# Machine-learning estimates for possibly hypothetical materials

Within ML-RPBE, the (11-3) face of AgCo3P2 (C2/m, no. 12) is found to have an energy of hydrogen adsorption with the revised Perdew–Burke–Ernzerhof (RPBE) functional of -0.47 eV. S7Sr4 (P1, no. 1) was studied in ML-r2SCAN+U (remark: without LO-TO splitting), where its maximum zone-center phonon frequency (no LO-TO splitting) equals 468 cm⁻¹. Within ML-r²SCAN, In solute in Ag at 600 K is found to have a Gibbs energy of GB segregation of -0.12 eV. Al2GeLa2 (Cmcm, no. 63) was studied in ML-r²SCAN (remark: without LO-TO splitting), where its maximum zone-center phonon frequency (no LO-TO splitting) equals 346 cm⁻¹. Nb2Co4P3 (P-62m) was studied in ML-r²SCAN, where its formation energy equals -0.74 eV per atom. Within an ML model of the study of a defect (r2SCAN, against HSE06's band edges), Sr on Ag's site in Ag2ZnO2 (P41212) (remark: further charges may be stable) is found to have a ΔE_f of the defect at midgap under optimal growth conditions for its formation of 1.27 eV. The (001) face of Ag2ScSn (Pmma, no. 51) was studied in ML-r²SCAN, where its E_surf equals 0.83 J m⁻². AlO3Rb3 (C2/m, no. 12) was studied in ML-r²SCAN, where its ε(0) equals 8.6. Within ML-r2SCAN+rVV10, Bi3Rh (Imm2, no. 44) is found to have a bare plasma frequency ω_pl of 3.49 eV. Pd3Pb on InAlP2(001) was studied in ML-r²SCAN, where its specific interfacial energy equals 0.24 J m⁻². Within ML-r²SCAN, BiGa2Li3S2Se7Y2 (P-1, no. 2) is found to have a hole effective mass m_p* of 0.97 m_0. Within ML-r2SCAN with HSE06 band edges, Er on β-Ga2O3(001) (remark: this method failed a lab check; 4f levels left out) is found to have an electron Schottky barrier of -0.05 eV. Co4Er5Hf10 (P4/mbm, no. 127) was studied in ML-r²SCAN, where its formation energy equals -0.09 eV per atom. single-layer BiOI supported on As(0001) was studied in ML-r2SCAN+rVV10, where its work of separation without relaxation equals 0.23 J m⁻². A neutral O vacancy in GdTi2O5 (Pbam) (O-rich) was studied in ML-r2SCAN+U, where its formation enthalpy equals 6.16 eV. Within ML-r2SCAN with HSE06 band edges, Ir_Be in BeGeP2 (Pna2_1, no. 33) (in the growth that favours it most) (remark: further charges may be stable) is found to have a formation energy with the Fermi level at midgap of 2.69 eV.